Crystal & Symmetry & Functional & ε_2 at 0.5 eV excluding the intraband (Drude) term \\
\hline
TiHf3C2Se2 & P4/m, No. 83 & ML-r²SCAN & 47 \\
Sr2Sc2CoAs8Pt11 & P3m1, No. 156 & ML-r²SCAN & 47 \\
AlGaAg2Ca & I-4m2, No. 119 & ML-r²SCAN & 43.8 \\
IrPdY2 & Fm-3m, No. 225 & ML-r²SCAN & 39.0 \\
CuPt4Sn & Pmmm & ML-r²SCAN & 69 \\
ScPt9Ta2 & P4/mmm, No. 123 & ML-r²SCAN & 24.1 \\
SnGaCu2Ba & P4/nmm, No. 129 & ML-r²SCAN & 60 \\
TeY2In2 & R3, No. 146 & ML-r²SCAN & 39.5 \\
Zn3Ir4Mg2 & C2/m, No. 12 & ML-r²SCAN & 56 \\
Pb4Pd5CoSe2S2 & P-1, No. 2 & ML-r²SCAN & 27.2 \\
In2AlNi & Cmcm, No. 63 & ML-r²SCAN & 47 \\
RuZn2Ca2 & Immm, No. 71 & ML-r²SCAN & 36.0 \\
Ga3Cu5 & P4/mbm, No. 127 & ML-r²SCAN & 65 \\
LaRuAl11 & C2/m & ML-r²SCAN & 125 \\
Mg9Ti2Y & P4/mmm, No. 123 & ML-r²SCAN & 62 \\
Hf7ZrNb2Ir10 & P63mc & ML-r²SCAN & 69 \\